Estimates from a network trained on simulations for possibly hypothetical materials.

Task: estimate the ML-r²SCAN with hybrid band edges result for amorphous Sc0.8Ti0.2O1.6 on InAlAs2 (remark: a learned potential made the glass; this method failed a lab check).
Answer: electron barrier 1.38 eV

Task: estimate the ML-r²SCAN with hybrid band edges result for the a-Y0.9La0.1O1.5/4H-SiC heterojunction (remark: a learned potential made the glass; this method failed a lab check).
Answer: electron barrier -0.14 eV

Task: estimate the ML-r²SCAN with hybrid band edges result for the a-Si0.6Zr0.4O1.22N0.52/Ge7Sn heterojunction (remark: a learned potential made the glass; this method failed a lab check).
Answer: electron barrier 2.82 eV

Q: What does ML-r²SCAN with hybrid band edges give for the a-Hf0.7Sn0.3O2/WSe2 monolayer heterojunction (remark: a learned potential made the glass; this method failed a lab check)?
A: The electron barrier is 0.22 eV.

Q: What does ML-r²SCAN with hybrid band edges give for the a-BeHfO3/GaN heterojunction (remark: a learned potential made the glass; this method failed a lab check)?
A: The electron barrier is 2.24 eV.

Task: estimate the ML-r²SCAN with hybrid band edges result for amorphous Ti0.8Si0.2O1.22N0.52 on In2AsP (remark: a learned potential made the glass; this method failed a lab check).
Answer: electron barrier 1.48 eV

Q: What does ML-r²SCAN with hybrid band edges give for the a-B2Sr2O5/InGaAs2 heterojunction (remark: a learned potential made the glass; this method failed a lab check)?
A: The electron barrier is 3.09 eV.

Q: What does ML-r²SCAN with hybrid band edges give for amorphous Zr0.6Lu0.4O1.8 on GaN (remark: a learned potential made the glass; this method failed a lab check)?
A: The electron barrier is 1.48 eV.

Q: What does ML-r²SCAN with hybrid band edges give for the a-Y0.6Hf0.4O1.46P0.16/WSe2 monolayer heterojunction (remark: a learned potential made the glass; this method failed a lab check)?
A: The electron barrier is 2.52 eV.

Q: What does ML-r²SCAN with hybrid band edges give for the a-Ca0.8Ge0.2O1.2/Ge heterojunction (remark: a learned potential made the glass; this method failed a lab check)?
A: The electron barrier is 2.05 eV.

Task: estimate the ML-r²SCAN with hybrid band edges result for amorphous Sc0.7Al0.3O1.5 on Ge (remark: a learned potential made the glass; this method failed a lab check).
Answer: electron barrier 2.83 eV

Task: estimate the ML-r²SCAN with hybrid band edges result for the a-B0.7Dy0.3O1.5/WSe2 monolayer heterojunction (remark: a learned potential made the glass; this method failed a lab check; 4f levels left out).
Answer: electron barrier 2.40 eV

Q: What does ML-r²SCAN with hybrid band edges give for the a-Pr2Mg2O5/MoSe2 monolayer heterojunction (remark: a learned potential made the glass; this method failed a lab check; 4f levels left out)?
A: The electron barrier is 3.06 eV.

Task: estimate the ML-r²SCAN with hybrid band edges result for amorphous C0.9P0.1O2.05 on GaN (remark: a learned potential made the glass; this method failed a lab check).
Answer: electron barrier 4.04 eV

Q: What does ML-r²SCAN with hybrid band edges give for the a-Zr0.6Nd0.4O1.8/WS2 monolayer heterojunction (remark: a learned potential made the glass; this method failed a lab check; 4f levels left out)?
A: The electron barrier is 2.58 eV.

Task: estimate the ML-r²SCAN with hybrid band edges result for the a-Sn0.7Sc0.3O0.99N0.11/4H-SiC heterojunction (remark: a learned potential made the glass; this method failed a lab check).
Answer: electron barrier -1.03 eV

Q: What does ML-r²SCAN with hybrid band edges give for the a-Sc0.5Si0.5O0.7N0.7/GaN heterojunction (remark: a learned potential made the glass; this method failed a lab check)?
A: The electron barrier is 1.84 eV.

Task: estimate the ML-r²SCAN with hybrid band edges result for amorphous Nb0.8Mg0.2O2.2 on GaN (remark: a learned potential made the glass; this method failed a lab check).
Answer: electron barrier 0.96 eV

Task: estimate the ML-r²SCAN with hybrid band edges result for the a-Al0.6Hf0.4O1.24N0.31/3C-SiC heterojunction (remark: a learned potential made the glass; this method failed a lab check).
Answer: electron barrier 2.15 eV

Task: estimate the ML-r²SCAN with hybrid band edges result for the a-Er0.6Sc0.4O1.5/InP heterojunction (remark: a learned potential made the glass; this method failed a lab check; 4f levels left out).
Answer: electron barrier 2.52 eV

Task: estimate the ML-r²SCAN with hybrid band edges result for the a-B0.7Ba0.3O1.35/GaN heterojunction (remark: a learned potential made the glass; this method failed a lab check).
Answer: electron barrier 2.83 eV

Task: estimate the ML-r²SCAN with hybrid band edges result for amorphous ErScO3 on GaN (remark: a learned potential made the glass; this method failed a lab check; 4f levels left out).
Answer: electron barrier 1.55 eV

Q: What does ML-r²SCAN with hybrid band edges give for the a-Si2Nb2O9/GaAs heterojunction (remark: a learned potential made the glass; this method failed a lab check)?
A: The electron barrier is 1.05 eV.

Q: What does ML-r²SCAN with hybrid band edges give for amorphous Y0.6Lu0.4O1.7 on InAlAs2 (remark: a learned potential made the glass; this method failed a lab check)?
A: The electron barrier is 1.69 eV.

Task: estimate the ML-r²SCAN with hybrid band edges result for the a-Zr0.8B0.2O1.38N0.35/GaN heterojunction (remark: a learned potential made the glass; this method failed a lab check).
Answer: electron barrier 1.12 eV

Task: estimate the ML-r²SCAN with hybrid band edges result for the a-Ba0.9Sc0.1O1.05/GaN heterojunction (remark: a learned potential made the glass; this method failed a lab check).
Answer: electron barrier 0.85 eV

Q: What does ML-r²SCAN with hybrid band edges give for amorphous Zr1O0.8N0.8 on InAs (remark: a learned potential made the glass; this method failed a lab check)?
A: The electron barrier is 1.88 eV.

Task: estimate the ML-r²SCAN with hybrid band edges result for amorphous Al0.6Lu0.4O1.5 on Si (remark: a learned potential made the glass; this method failed a lab check).
Answer: electron barrier 1.67 eV

Task: estimate the ML-r²SCAN with hybrid band edges result for the a-Hf0.6Sm0.4O1.8/4H-SiC heterojunction (remark: a learned potential made the glass; this method failed a lab check; 4f levels left out).
Answer: electron barrier 0.50 eV

Task: estimate the ML-r²SCAN with hybrid band edges result for amorphous TbYO3 on GaN (remark: a learned potential made the glass; this method failed a lab check; 4f levels left out).
Answer: electron barrier 1.29 eV

Task: estimate the ML-r²SCAN with hybrid band edges result for the a-Pr0.7P0.3O1.8/GaN heterojunction (remark: a learned potential made the glass; this method failed a lab check; 4f levels left out).
Answer: electron barrier 2.57 eV

Task: estimate the ML-r²SCAN with hybrid band edges result for the a-Dy2O3/Ge heterojunction (remark: a learned potential made the glass; this method failed a lab check; 4f levels left out).
Answer: electron barrier 2.37 eV